| crystal | space group | case | functional | remark | result |
|---|---|---|---|---|---|
| Ca2Ni7Ti3 | P2/m, No. 10 | (106) slab | ML-r²SCAN | - | surface energy 1.65 J/m^2 |
| Al0.625Ga0.375As0.8125Sb0.1875/GaAs heterojunction grown on GaAs(001) | - | - | ML-HSE06 + SOC | this method failed a lab check | conduction band lineup (GaAs measured from Al0.625Ga0.375As0.8125Sb0.1875) -0.23 eV |
| Ge7Se2 | P21/c | neutral Ge vacancy, Ge-rich | ML-r²SCAN | - | E_form 1.45 eV |
| silver metaphosphate | P-1, No. 2 | carriers: holes | ML-HSE06 with spin-orbit coupling where it matters, averaged at 300 K, over all directions | - | HSE06 mean hole effective mass m_h* 3.9 m_e |
| Co2SbIr2Rh2W | Ama2, No. 40 | - | ML-r²SCAN | without LO-TO splitting | top zone-centre optical mode 250 1/cm |
| melt-quenched amorphous Zr-Al-Mg-O-N (cation ratio Zr:Al:Mg = 44:38:18, N/(N+O) = 0.06) | - | - | ML-r2SCAN with HSE06's shift | a learned potential made the glass; this method failed a lab check | estimated Tauc bandgap E_g 4.64 eV |
| monolayer ZrSe2 on PtTe | - | - | ML-r2SCAN+rVV10 | - | work per unit area to rigidly separate the interface 0.30 J/m^2 |
| SrY2PO2N3 | Fmm2, No. 42 | (101) slab, from the bulk band edges | ML-HSE | - | ionisation energy 4.43 eV |